crystal; symmetry; system; method; remark; result
I4/mmm TiAl3(001) on R32 Ga7Te10(01-12); -; -; ML-r2SCAN+rVV10 with HSE06 band edges; this method failed a lab check; φBn 0.81 eV
Y2AsPO8; Pmn2_1, no. 31; (010) slab, from the bulk band edges; ML-r2SCAN; -; valence band maximum below the vacuum level 7.80 eV
Ir(111) on BaSO4(100) (baryte structure); -; -; ML-r2SCAN+rVV10 with HSE06 band edges; -; φBn 3.94 eV
Ga2S3; Cc, no. 9; phosphorus at the gallium position; ML-DD-RSH-CAM; further charges may be stable; donor level (1+/0) above Ev 1.47 eV
SrBeC2O6; Pc, no. 7; -; ML-HSE06; -; predicted band gap Eg 7.19 eV
AlPd4Mn; P2_1/m, no. 11; -; ML-r2SCAN; -; shear modulus 50 GPa
lanthanum fluoride selenide (10-10) [P6_3/mmc]/Ag2ZnSiS4(010) [Pc] junction; -; -; ML-r2SCAN+rVV10 with HSE06 band edges; -; ΔEv (LaSeF relative to Ag2ZnSiS4) 0.47 eV
strontium hydride bromide (001) [P4/nmm]/Sr2In2O5(100) [Ima2] junction, lattice match 2; -; -; ML-r2SCAN+rVV10 with HSE06 band edges; -; ΔEv (SrHBr relative to Sr2In2O5) -1.20 eV